ML-r2SCAN meta-GGA gives the (001) surface plane of tetragonal Ta3NbMo2 (P4/mmm, no. 123) an electron work function of 3.7 eV.
ML-HSE06 hybrid DFT gives cubic Sr3Ca2Hf4Sc5Cu6Ge10 (Fm-3m, no. 225) an estimated energy band gap of 0.0 eV.
ML-r2SCAN meta-GGA gives orthorhombic K2Bi(IO3)5 (Imm2, no. 44) an estimated energy band gap of 3.5 eV.
ML-r2SCAN meta-GGA predicts that monoclinic Hf2CrNi2PtN2 (Cm, no. 8) has a ΔHf of -1.0 eV atom⁻¹.
ML-r2SCAN meta-GGA gives Mn and B on each other's sites in Mn3B2 (P4/mbm) (charge: 0) an antisite pair formation energy (nearby sites) of 3.9 eV.
ML-r2SCAN meta-GGA predicts that rhombohedral KGdTe2 (R-3m, no. 166) has an average LTC at 300 K excluding isotope scattering, from r2SCAN Boltzmann transport calculations of 2.9 W/m·K.
ML-r²SCAN+U gives V2Nb4O11 (P1) a ΔHf of -2.7 eV atom⁻¹.
ML-HSE06 with spin–orbit coupling predicts that InP/Al0.6875Ga0.3125As0.6875Sb0.3125, strained to In0.375Al0.625As (110) (remark: this method failed a lab check) has a conduction band offset Ec(second layer) − Ec(first layer) of 0.6 eV.
ML-r²SCAN+rVV10 predicts that Tl2PtCl6 (111) on rhombohedral MoS2 (0001) (remark: this method failed a lab check) has an interfacial work of separation of 0.3 J/m^2.
ML-r²SCAN+rVV10 predicts that amorphous Ca41Si38Zr21 oxide (remark: a learned potential made the glass) has a mass density (ρ) of 3.4 g/cm^3.
ML-HSE06, on the structure from r²SCAN gives monoclinic InMoH4 (P2/c, no. 13) a high-frequency dielectric constant of 9.
ML-RPBE predicts that the (010) surface plane of orthorhombic Sm3Mn2Fe3 (Cmcm, no. 63) has a ΔE_ads(OH) at the RPBE level of -1.8 eV.
ML-r2SCAN meta-GGA predicts that the (11-1) surface plane of monoclinic BaAgGa11 (C2/m, no. 12) has a surface energy of 0.5 J/m^2.
ML-HSE06 hybrid DFT gives scheelite-type YPO4 an estimated energy band gap of 7.5 eV.
ML-HSE06 hybrid DFT gives AlYSiOx glass (Al:Y:Si = 42:33:25) (remark: a learned potential made the glass) an estimated band gap including tail states of 5.5 eV.
ML-r2SCAN meta-GGA gives the (0001) surface plane of hexagonal Cr4InAlC2 (P-6m2, no. 187) a surface energy of 1.7 J/m^2.